Estimates for ideal, clean interfaces

strontium (0001)/cesium hexachloroplumbate(IV) (110) stack / ML-predicted r2SCAN+rVV10 (remark: this method failed a lab check: work of separation) / work of separation: 2.8 J/m²
NbRu (101)/hexagonal niobium nitride (10-10) stack / ML-predicted r2SCAN+rVV10 / work of separation: 3.6 J/m²
potassium iodide (100)/Cs2PtC2 (11-20) stack / ML-predicted r2SCAN+rVV10 / work of separation: 0.4 J/m²
terbium monotelluride (100)/titanium monoxide (201) stack / ML-predicted r2SCAN+rVV10 / work of separation: 1.8 J/m²
Co2MnGe (100)/Ba2ZnN2 (101) stack / ML-predicted r2SCAN+rVV10 (remark: this method failed a lab check: work of separation) / work of separation: 1.1 J/m²
F-43m CdS(100) on Fm-3m Rb2O(111) / ML-predicted r2SCAN+rVV10 / work of separation: 0.9 J/m²
YGe (010)/trigonal silica (10-10) stack / ML-predicted r2SCAN+rVV10 (remark: this method failed a lab check: work of separation) / work of separation: 2.7 J/m²
rhenium (10-10)/Ta2AlC (0001) stack / ML-predicted r2SCAN+rVV10 / work of separation: 6.1 J/m²
tantalum monoboride (001)/ditantalum silicide (112) stack / ML-predicted r2SCAN+rVV10 / work of separation: 5 J/m²
nickel disilicide (111)/trichromium silicide (110) stack / ML-predicted r2SCAN+rVV10 / work of separation: 4.7 J/m²
dimolybdenum nitride (001) with a zinc (0001) overlayer / ML-predicted r2SCAN+rVV10 (remark: this method has passed no lab check, and failed one on pairs that react) / work of separation: 2.3 J/m²
dinickel silicide (101)/niobium gallium carbide (0001) stack / ML-predicted r2SCAN+rVV10 / work of separation: 5 J/m²